{"compound": "orthorhombic yttrium molybdate", "space_group": "Pbcn", "method": "ML-HSE06, on the structure from r2SCAN+U+rVV10", "ε_inf": 2.84}
{"compound": "monoclinic NiTi2O2(PO4)2", "space_group": "P2_1/c", "system": "Ni and Ti on each other's sites, charge: 0", "method": "ML-r2SCAN+U", "close anti-site pair energy [eV]": 1.61}
{"compound": "monoclinic Co3Sn5Ge", "space_group": "C2/m", "method": "ML-DFT-r2SCAN", "shear modulus [GPa]": 42.1}
{"compound": "tetragonal magnesium fluoride (101)/cubic thallium bromide (110)", "method": "ML-r2SCAN+rVV10", "remark": "this method failed a lab check", "interfacial work of separation [J/m2]": 0.37}
{"compound": "hexagonal TlZn3", "space_group": "P6_3/mmc", "method": "ML-r2SCAN+rVV10", "estimated E_g [eV]": 0.00}
{"compound": "amorphous Ta60La28Bi12 oxide", "method": "ML-r2SCAN+rVV10", "remark": "a learned potential made the glass", "energy of formation from the elements [eV/atom]": -3.12}
{"compound": "monoclinic vanadium pentoxide (001)/cubic strontium sulfide (100) stack", "method": "ML-r2SCAN+rVV10 with HSE06 band edges", "band offset VBM(film) − VBM(substrate) [eV]": -2.02}
{"compound": "tetragonal silver indium selenide", "space_group": "I-42d", "system": "H dopant on a Se site", "method": "ML-DFT-HSE06", "remark": "further charges may be stable", "(+/0) CTL above the VBM [eV]": 0.85}
{"compound": "tetragonal Y2NiIrSi2", "space_group": "P-4m2", "method": "ML-DFT-r2SCAN", "plasma frequency [eV]": 3.41}
{"compound": "melt-quenched amorphous Si27.1Ta5.9Ti1.7O50.9N14.4", "method": "an ML model of a learned potential", "mass density [g/cm³]": 3.39}
{"compound": "cubic Mg31TiO32", "space_group": "Pm-3m", "method": "ML-DFT-r2SCAN", "remark": "without LO-TO splitting", "ω_max(Γ) [1/cm]": 630}
{"compound": "monoclinic CaZrTi3O9", "space_group": "Pc", "method": "ML-DFT-r2SCAN", "ε_inf": 5.45}
{"compound": "MgAl4Zr5S10", "space_group": "P3m1", "system": "(01-17) surface", "method": "ML-DFT-r2SCAN", "surface energy γ [J/m2]": 0.84}
{"compound": "Na0.5Ag0.5Ta0.5Nb0.5O3/silver niobate interface, pseudomorphic on LSAT(001)", "method": "an ML model of a dielectric-dependent hybrid+SOC", "remark": "this method failed a lab check", "band offset CBM(second layer) − CBM(first layer) [eV]": -0.46}
{"compound": "ZrTi2Ta2MoO14", "space_group": "P21/m", "method": "ML-GW (G₀W₀@r2SCAN)", "estimated E_g [eV]": 3.77}
{"compound": "silver(111) on top of BaO-terminated barium zirconate (001)", "method": "ML-r2SCAN+rVV10", "remark": "this method failed a lab check", "interfacial work of separation [J/m2]": 0.62}
{"compound": "Zn2Cu4BiSb3", "space_group": "P-4m2", "method": "ML-DFT-r2SCAN", "bulk modulus B [GPa]": 79}
{"compound": "cubic lanthanum monoselenide (100) on orthorhombic zinc orthostannate (010) [spinel (110)]", "method": "ML-r2SCAN+rVV10 with HSE06 band edges", "remark": "this method failed a lab check", "n-type SBH [eV]": -0.17}
{"compound": "melt-quenched amorphous P7S3", "method": "ML-DFT-r2SCAN", "remark": "a learned potential made the glass", "low-frequency dielectric constant": 8.0}
{"compound": "titanium(0001) on top of aluminum fluoride (11−20)", "method": "ML-r2SCAN+rVV10 with HSE06 band edges", "n-type SBH [eV]": 3.15}
{"compound": "rhombohedral Ti2BiCr3C4", "space_group": "R-3m", "system": "neutral vacancy on the C sublattice, C-rich limit", "method": "ML-DFT-r2SCAN", "formation energy E_f [eV]": 0.86}
{"compound": "rhombohedral barium hexafluorostannate (10-10)/4H silicon carbide (0001)A stack", "method": "ML-r2SCAN+rVV10 with HSE06 band edges", "band offset VBM(film) − VBM(substrate) [eV]": -5.16}
{"compound": "melt-quenched amorphous (B0.67Y0.26Al0.07)2O3", "method": "ML-r2SCAN with HSE06's shift", "remark": "a learned potential made the glass; this method failed a lab check", "estimated optical gap E_opt from Tauc extrapolation [eV]": 6.73}
{"compound": "Ba2B2O2Te3", "space_group": "C2/m", "method": "ML-r2SCAN+rVV10, quasi-harmonic to first order", "direction-averaged linear expansion coefficient α_L(300 K) computed with the r2SCAN functional [×10⁻⁶ K⁻¹]": 16.4}
{"compound": "AgPtRhO4", "space_group": "P2/m", "method": "ML-DFT-r2SCAN", "ε_∞ (r2SCAN)": 8.1}
{"compound": "BeNiAl4O8", "space_group": "R-3m", "system": "(0001) surface, from the bulk band edges", "method": "ML-r2SCAN+U", "E_vac − E_VBM [eV]": 5.74}
{"compound": "Ge/GaAs0.125P0.875 on GaP(001)", "method": "ML-HSE06+SOC", "remark": "this method failed a lab check", "band offset CBM(second layer) − CBM(first layer) [eV]": 0.24}
{"compound": "rhombohedral Ti2Sn2W5O17", "space_group": "R-3m", "method": "ML-DFT-HSE06", "ε_inf": 6.50}
{"compound": "germanium/germanium interface, pseudomorphic on GaAs(001)", "method": "ML-HSE06+SOC", "remark": "this method failed a lab check", "band offset CBM(second layer) − CBM(first layer) [eV]": 0.00}
{"compound": "hexagonal CeMnFeCu3Ge4", "space_group": "P6_3/mmc", "method": "ML-DFT-r2SCAN", "intrinsic resistivity at 300 K [μΩ cm]": 68}
{"compound": "cubic Ca2MnHfO6", "space_group": "Fm-3m", "system": "(111) face, from the bulk band edges", "method": "ML-r2SCAN+U", "E_vac − E_VBM [eV]": 4.92}
{"compound": "amorphous Ge23As20Si57", "method": "an ML model of a learned potential", "mass density [g/cm³]": 4.11}